Surrogate-model predictions

| Compound | Space group | Case | Functional | Result |
|---|---|---|---|---|
| wurtzite GaN | P63mc | Y on Ga's site next to interstitial H | ML-estimated HSE06 | binding energy of the complex formed via Y_Ga(0) + H_i(-1) → Y_Ga–H_i(-1) 0.55 eV |
| α-quartz SiO2 | - | Nb_Si-S_O complex | estimated HSE06 | binding energy associated with Nb_Si(+1) + S_O(+1) → Nb_Si–S_O(+2) -0.46 eV |
| InGaZnO4 | P2/m | aluminum at a gallium site next to lanthanum on the indium site, an ordered alloy | ML-estimated HSE06 | complex binding energy for total charge 0 0.03 eV |
| monoclinic HfO2 | - | N-on-O substitution as a nearest neighbour of a vacancy on the O sublattice | ML-estimated HSE06 | energy released by the reaction N_O(-1) + v_O(-1) → N_O–v_O(-2) -0.17 eV |
| zinc-blende InP | F-43m | Li substituting for In next to an extra, interstitial Ni atom | ML-predicted HSE06 | defect-pair binding energy for Li_In(-2) + Ni_i(0) → Li_In–Ni_i(-2) 0.55 eV |
| MgO | Fm-3m | Sb on Mg's site next to interstitial H | estimated HSE06 | binding energy (positive if they attract) (Sb_Mg(+1) + H_i(+1) → Sb_Mg–H_i(+2)) -0.03 eV |
| zinc-blende GaAs | F-43m | As_Ga-Sn_Ga complex | ML-HSE06 | binding energy (Fermi level at the conduction band's bottom) 0.11 eV |
| theta-Al2O3 | - | substitutional Ba on the Al site immediately neighbouring Sr substituting for Al | estimated HSE06 | neutral complex dissociation energy 1.08 eV |